Surrogate-model predictions

* diamond cubic elemental silicon, Ag on a lattice site paired with In on a lattice site: estimated HSE association energy for Ag_Si^+1 + In_Si^0 ⇌ (Ag_Si–In_Si)^+1 (energy cost of separating the pair) 1.41 eV
* monoclinic HfZrO4 (hafnium zirconate) (Pc, #7), Sc on the Zr site paired with Ta on the Zr site, long-range-ordered alloy: estimated HSE association energy for Sc_Zr^-1 + Ta_Zr^-1 ⇌ (Sc_Zr–Ta_Zr)^-2 (energy cost of separating the pair) -0.11 eV
* monoclinic zirconium oxide (P21/c, #14), Sn on the Zr site paired with Sr on the Zr site: estimated HSE (remark: shallow levels aren't counted) charge-state transition level (+1/0) referenced to the VBM 0.41 eV
* low quartz (silicon dioxide), Li on the Si site paired with Re on the Si site: ML-estimated HSE (remark: shallow levels aren't counted) charge-state transition level (0/-1) referenced to the VBM 3.58 eV